Properties predicted by machine learning for possibly hypothetical materials (not calculations).

At the ML-r²SCAN with HSE06 band edges level, Rh3Se8 on 3C-SiC(001) (remark: this method failed a lab check) shows an n-type Schottky barrier of 0.13 eV. According to ML-r²SCAN+rVV10, Cu2CaSb2 in P-3m1 (remark: without LO-TO splitting) has a highest Γ-point phonon frequency of 199 cm⁻¹. At the ML-r²SCAN+rVV10 level, NpPb2TlBr8 in P2/m shows a m_h* of 8.3 m_e. At the ML-r²SCAN+rVV10 with HSE06 band edges level, ML ZrS3 supported on Ni(111) (remark: this method failed a lab check) shows an n-type Schottky barrier of 0.25 eV. At the ML-r2SCAN meta-GGA level, the (001) surface of Hf2CuIn in I4/mmm shows an electron work function of 4.28 eV. At the ML-HSE06 + SOC level, the junction between Ga0.5625In0.4375Sb and InP0.1875As0.8125 on a (001) Al0.375Ga0.625Sb substrate (remark: this method failed a lab check) shows a hole barrier from In0.4375Ga0.5625Sb into InAs0.8125P0.1875 of 0.72 eV. At the ML-r²SCAN+rVV10 level, Fm-3m MgO(100) on R32 Ga7Te10(01-12) (remark: this method failed a lab check) shows an ideal work of separation of 0.42 J/m². At the ML-r²SCAN+rVV10 level, the (101) surface plane of Bi2Ba4Te in I-42d shows an E_surf of 0.62 J/m².